# Machine-learning estimates

## Cd$_{0.5625}$Zn$_{0.4375}$Se/In$_{0.5625}$Al$_{0.1875}$Ga$_{0.25}$As heterostructure (substrate: GaAs(110))
ML-HSE06+SOC results
remark: this method failed a lab check
E$_{c}$(In$_{0.5625}$Al$_{0.1875}$Ga$_{0.25}$As) - E$_{c}$(Zn$_{0.4375}$Cd$_{0.5625}$Se): 0.14 eV

## Al$_{0.5}$In$_{0.5}$As/AlSb$_{0.75}$P$_{0.25}$ heterostructure (substrate: InP(001))
ML-HSE06+SOC results
remark: this method failed a lab check
E$_{c}$(AlP$_{0.25}$Sb$_{0.75}$) - E$_{c}$(In$_{0.5}$Al$_{0.5}$As): 0.33 eV

## ZnTe$_{0.3125}$Se$_{0.6875}$/In$_{0.625}$Al$_{0.1875}$Ga$_{0.1875}$P heterostructure (substrate: ZnSe$_{0.9375}$Te$_{0.0625}$(001))
ML-HSE06+SOC results
remark: this method failed a lab check
E$_{c}$(In$_{0.625}$Al$_{0.1875}$Ga$_{0.1875}$P) - E$_{c}$(ZnSe$_{0.6875}$Te$_{0.3125}$): -0.04 eV

## InP$_{0.4375}$As$_{0.5625}$/Hg$_{0.125}$Cd$_{0.375}$Mg$_{0.5}$S heterostructure (substrate: GaP$_{0.5}$Sb$_{0.5}$(001))
ML-HSE06+SOC results
remark: this method failed a lab check
E$_{c}$(Hg$_{0.125}$Cd$_{0.375}$Mg$_{0.5}$S) - E$_{c}$(InAs$_{0.5625}$P$_{0.4375}$): 0.32 eV

## GaSb/Al$_{0.4375}$Ga$_{0.5625}$As$_{0.9375}$Sb$_{0.0625}$ heterostructure (substrate: In$_{0.875}$Al$_{0.125}$As(001))
ML-HSE06+SOC results
remark: this method failed a lab check
E$_{c}$(Al$_{0.4375}$Ga$_{0.5625}$As$_{0.9375}$Sb$_{0.0625}$) - E$_{c}$(GaSb): -0.34 eV

## In0.5Al0.5P/In0.1875Al0.5625Ga0.25As on GaAs(001)
ML-HSE06+SOC results
remark: this method failed a lab check
E$_{c}$(In$_{0.1875}$Al$_{0.5625}$Ga$_{0.25}$As) - E$_{c}$(In$_{0.5}$Al$_{0.5}$P): 0.18 eV

## Cd$_{0.5}$Zn$_{0.5}$Se/In$_{0.1875}$Al$_{0.8125}$As$_{0.5}$Sb$_{0.5}$ heterostructure (substrate: InP(110))
ML-HSE06+SOC results
remark: this method failed a lab check
E$_{c}$(In$_{0.1875}$Al$_{0.8125}$As$_{0.5}$Sb$_{0.5}$) - E$_{c}$(Zn$_{0.5}$Cd$_{0.5}$Se): 0.78 eV

## GaAs/GaSb$_{0.3125}$P$_{0.6875}$ heterostructure (substrate: InP(001))
ML-HSE06+SOC results
remark: this method failed a lab check
E$_{c}$(GaP$_{0.6875}$Sb$_{0.3125}$) - E$_{c}$(GaAs): 0.34 eV

## InP$_{0.5}$As$_{0.5}$/In$_{0.3125}$Al$_{0.6875}$As$_{0.75}$Sb$_{0.25}$ heterostructure (substrate: InP(001))
ML-HSE06+SOC results
remark: this method failed a lab check
E$_{c}$(In$_{0.3125}$Al$_{0.6875}$As$_{0.75}$Sb$_{0.25}$) - E$_{c}$(InAs$_{0.5}$P$_{0.5}$): 0.78 eV

## GaSb/In$_{0.75}$Ga$_{0.25}$As$_{0.625}$Sb$_{0.375}$ heterostructure (substrate: In$_{0.75}$Al$_{0.25}$As(001))
ML-HSE06+SOC results
remark: this method failed a lab check
E$_{c}$(In$_{0.75}$Ga$_{0.25}$As$_{0.625}$Sb$_{0.375}$) - E$_{c}$(GaSb): -0.80 eV

## In0.8125Al0.1875As0.5P0.5/GaSb on InP0.8125Sb0.1875(001)
ML-HSE06+SOC results
remark: this method failed a lab check
E$_{c}$(GaSb) - E$_{c}$(In$_{0.8125}$Al$_{0.1875}$As$_{0.5}$P$_{0.5}$): 0.52 eV

## InSb/InP0.1875Sb0.8125 on In0.3125Ga0.6875Sb(110)
ML-HSE06+SOC results
remark: this method failed a lab check
E$_{c}$(InP$_{0.1875}$Sb$_{0.8125}$) - E$_{c}$(InSb): -0.22 eV

## Ga$_{0.5625}$In$_{0.4375}$As/Al$_{0.4375}$Ga$_{0.5625}$As$_{0.25}$Sb$_{0.75}$ heterostructure (substrate: In$_{0.05}$Ga$_{0.95}$As(001))
ML-HSE06+SOC results
remark: this method failed a lab check
E$_{c}$(Al$_{0.4375}$Ga$_{0.5625}$As$_{0.25}$Sb$_{0.75}$) - E$_{c}$(In$_{0.4375}$Ga$_{0.5625}$As): 0.58 eV

## In$_{0.5}$Al$_{0.125}$Ga$_{0.375}$As/AlAs heterostructure (substrate: InP(001))
ML-HSE06+SOC results
remark: this method failed a lab check
E$_{c}$(AlAs) - E$_{c}$(In$_{0.5}$Al$_{0.125}$Ga$_{0.375}$As): 0.49 eV

## Al0.5625Ga0.4375As/Al0.4375Ga0.5625As on AlP(001)
ML-HSE06+SOC results
remark: this method failed a lab check
E$_{c}$(Al$_{0.4375}$Ga$_{0.5625}$As) - E$_{c}$(Al$_{0.5625}$Ga$_{0.4375}$As): 0.09 eV

## Ge$_{0.25}$Si$_{0.75}$/Si$_{0.21875}$Ge$_{0.6875}$Sn$_{0.09375}$ heterostructure (substrate: Si(001))
ML-HSE06+SOC results
remark: this method failed a lab check
E$_{c}$(Si$_{0.21875}$Ge$_{0.6875}$Sn$_{0.09375}$) - E$_{c}$(Si$_{0.75}$Ge$_{0.25}$): 0.13 eV

## Ga$_{0.6875}$In$_{0.3125}$P/Ge$_{0.90625}$Si$_{0.09375}$ heterostructure (substrate: Ge(110))
ML-HSE06+SOC results
remark: this method failed a lab check
E$_{c}$(Si$_{0.09375}$Ge$_{0.90625}$) - E$_{c}$(In$_{0.3125}$Ga$_{0.6875}$P): -0.27 eV

## Ge$_{0.5625}$Si$_{0.4375}$/Sn$_{0.0625}$Ge$_{0.9375}$ heterostructure (substrate: Ge(110))
ML-HSE06+SOC results
remark: this method failed a lab check
E$_{c}$(Ge$_{0.9375}$Sn$_{0.0625}$) - E$_{c}$(Si$_{0.4375}$Ge$_{0.5625}$): 0.02 eV

## Ge$_{0.78125}$Si$_{0.21875}$/Ge$_{0.46875}$Si$_{0.53125}$ heterostructure (substrate: Si$_{0.5}$Ge$_{0.5}$(110))
ML-HSE06+SOC results
remark: this method failed a lab check
E$_{c}$(Si$_{0.53125}$Ge$_{0.46875}$) - E$_{c}$(Si$_{0.21875}$Ge$_{0.78125}$): -0.11 eV

## In$_{0.875}$Al$_{0.125}$As$_{0.1875}$P$_{0.8125}$/AlSb$_{0.5625}$As$_{0.4375}$ heterostructure (substrate: Al$_{0.75}$Ga$_{0.25}$As(110))
ML-HSE06+SOC results
remark: this method failed a lab check
E$_{c}$(AlAs$_{0.4375}$Sb$_{0.5625}$) - E$_{c}$(In$_{0.875}$Al$_{0.125}$As$_{0.1875}$P$_{0.8125}$): 0.02 eV

## Ge$_{0.46875}$Si$_{0.53125}$/Sn$_{0.03125}$Ge$_{0.96875}$ heterostructure (substrate: Zn$_{0.0625}$Cd$_{0.9375}$S(110))
ML-HSE06+SOC results
remark: this method failed a lab check
E$_{c}$(Ge$_{0.96875}$Sn$_{0.03125}$) - E$_{c}$(Si$_{0.53125}$Ge$_{0.46875}$): -0.01 eV

## In0.75Ga0.25As0.5P0.5/In0.875Ga0.125As0.625P0.375 on AlAs0.375Sb0.625(001)
ML-HSE06+SOC results
remark: this method failed a lab check
E$_{c}$(In$_{0.875}$Ga$_{0.125}$As$_{0.625}$P$_{0.375}$) - E$_{c}$(In$_{0.75}$Ga$_{0.25}$As$_{0.5}$P$_{0.5}$): -0.09 eV

## AlP$_{0.8125}$As$_{0.1875}$/GaP$_{0.125}$As$_{0.875}$ heterostructure (substrate: GaAs(110))
ML-HSE06+SOC results
remark: this method failed a lab check
E$_{c}$(GaAs$_{0.875}$P$_{0.125}$) - E$_{c}$(AlAs$_{0.1875}$P$_{0.8125}$): 0.20 eV

## MgTe$_{0.6875}$S$_{0.3125}$/In$_{0.5}$Al$_{0.1875}$Ga$_{0.3125}$As$_{0.8125}$P$_{0.1875}$ heterostructure (substrate: GaAs(001))
ML-HSE06+SOC results
remark: this method failed a lab check
E$_{c}$(In$_{0.5}$Al$_{0.1875}$Ga$_{0.3125}$As$_{0.8125}$P$_{0.1875}$) - E$_{c}$(MgS$_{0.3125}$Te$_{0.6875}$): -0.49 eV